# Approximate values from a learned model for materials that may not exist (not first-principles results)

With ML-r²SCAN, we obtain for K2O7TeU in Ama2 (remark: without LO-TO splitting) a highest phonon wavenumber at q = 0 (without LO–TO splitting) of 835 cm-1.
Calculations on Al2K8O7 in Pa-3 with ML-r²SCAN (remark: without LO-TO splitting) yield a highest phonon wavenumber at q = 0 (without LO–TO splitting) of 758 cm-1.
With ML-r2SCAN+U, we obtain for NiO6Sr4 in R-3c (remark: without LO-TO splitting) a highest phonon wavenumber at q = 0 (without LO–TO splitting) of 533 cm-1.
With ML-r²SCAN, we obtain for Al2O13Ti3Zr2 in P31m (remark: without LO-TO splitting) a highest phonon wavenumber at q = 0 (without LO–TO splitting) of 848 cm-1.
With ML-r2SCAN+U, we obtain for Ba4BiFe2O10Tl in P-1 (remark: without LO-TO splitting) a highest phonon wavenumber at q = 0 (without LO–TO splitting) of 681 cm-1.
With ML-r2SCAN+U, we obtain for HfMnO6Te in P312 (remark: without LO-TO splitting) a highest phonon wavenumber at q = 0 (without LO–TO splitting) of 702 cm-1.
Calculations on cubic pyrochlore Ge2O7Sc2 with ML-r2SCAN0 (remark: without LO-TO splitting) yield a highest phonon wavenumber at q = 0 (without LO–TO splitting) of 845 cm-1.
Calculations on C2H5O6P in P21/c with ML-r²SCAN (remark: without LO-TO splitting) yield a highest phonon wavenumber at q = 0 (without LO–TO splitting) of 3453 cm-1.
Calculations on AsIrP in P21/c with ML-r²SCAN (remark: without LO-TO splitting) yield a highest phonon wavenumber at q = 0 (without LO–TO splitting) of 485 cm-1.
With ML-r2SCAN+rVV10, we obtain for As4Ba5 in Cmce (remark: without LO-TO splitting) a highest phonon wavenumber at q = 0 (without LO–TO splitting) of 203 cm-1.
Calculations on Ba3Nb2O8 in R-3 with ML-r²SCAN (remark: without LO-TO splitting) yield a highest phonon wavenumber at q = 0 (without LO–TO splitting) of 846 cm-1.
Calculations on MnO8Sc2W in Cmmm with ML-r2SCAN+U (remark: without LO-TO splitting) yield a highest phonon wavenumber at q = 0 (without LO–TO splitting) of 846 cm-1.
Calculations on Ba3MgPo2Sb2Pt in Pnma with ML-r²SCAN (remark: without LO-TO splitting) yield a highest phonon wavenumber at q = 0 (without LO–TO splitting) of 254 cm-1.
Calculations on Al2Ni2ReRh2V in Pmma with ML-r²SCAN (remark: without LO-TO splitting) yield a highest phonon wavenumber at q = 0 (without LO–TO splitting) of 349 cm-1.
With ML-r2SCAN+U, we obtain for F7HgSc2 in P2/m (remark: without LO-TO splitting) a highest phonon wavenumber at q = 0 (without LO–TO splitting) of 562 cm-1.
With ML-r²SCAN, we obtain for AlBiO3 in R3 (remark: without LO-TO splitting) a highest phonon wavenumber at q = 0 (without LO–TO splitting) of 714 cm-1.
Calculations on La2O4TeZr in Pbcm with ML-r²SCAN (remark: without LO-TO splitting) yield a highest phonon wavenumber at q = 0 (without LO–TO splitting) of 687 cm-1.
Calculations on Al2NiO6Si in R-3 with ML-r2SCAN+U (remark: without LO-TO splitting) yield a highest phonon wavenumber at q = 0 (without LO–TO splitting) of 816 cm-1.
With ML-r²SCAN, we obtain for Mn2Zn6CdCo3Te12 in R3 (remark: without LO-TO splitting) a highest phonon wavenumber at q = 0 (without LO–TO splitting) of 217 cm-1.
With ML-r²SCAN, we obtain for Ba2YSbO6 in Fm-3m (remark: without LO-TO splitting) a highest phonon wavenumber at q = 0 (without LO–TO splitting) of 771 cm-1.
Calculations on GaMo2O8Tl in Pnma with ML-r2SCAN+U (remark: without LO-TO splitting) yield a highest phonon wavenumber at q = 0 (without LO–TO splitting) of 1002 cm-1.
Calculations on Hf5O18Ra4TiZn2 in C2/c with ML-r²SCAN (remark: without LO-TO splitting) yield a highest phonon wavenumber at q = 0 (without LO–TO splitting) of 773 cm-1.
Calculations on BSn in P63/mmc with ML-r²SCAN (remark: without LO-TO splitting) yield a highest phonon wavenumber at q = 0 (without LO–TO splitting) of 865 cm-1.
Calculations on PrS6Tb3 in P21/m with ML-r²SCAN (remark: without LO-TO splitting) yield a highest phonon wavenumber at q = 0 (without LO–TO splitting) of 337 cm-1.
With ML-r2SCANh, we obtain for Sr5As4O15 in P1 (remark: without LO-TO splitting) a highest phonon wavenumber at q = 0 (without LO–TO splitting) of 901 cm-1.
With ML-PBE0, we obtain for Hf3Mg5Nb2O16 in I4 (remark: without LO-TO splitting) a highest phonon wavenumber at q = 0 (without LO–TO splitting) of 835 cm-1.
With ML-r²SCAN, we obtain for Ba3O9Sn2Ti in P-3m1 (remark: without LO-TO splitting) a highest phonon wavenumber at q = 0 (without LO–TO splitting) of 760 cm-1.
With ML-r²SCAN, we obtain for Cu2MgInS4 in I-42m (remark: without LO-TO splitting) a highest phonon wavenumber at q = 0 (without LO–TO splitting) of 355 cm-1.
With ML-r2SCAN+rVV10, we obtain for HK3OSe4Te in P-1 (remark: without LO-TO splitting) a highest phonon wavenumber at q = 0 (without LO–TO splitting) of 3159 cm-1.
With ML-r2SCAN+U, we obtain for O7Re2 in P-1 (remark: without LO-TO splitting) a highest phonon wavenumber at q = 0 (without LO–TO splitting) of 1081 cm-1.
With ML-HSE06, we obtain for Cd3MnTe4 in Pmm2 (remark: without LO-TO splitting) a highest phonon wavenumber at q = 0 (without LO–TO splitting) of 181 cm-1.
Calculations on orthorhombic BaCu2Se2 with ML-r²SCAN (remark: without LO-TO splitting) yield a highest phonon wavenumber at q = 0 (without LO–TO splitting) of 197 cm-1.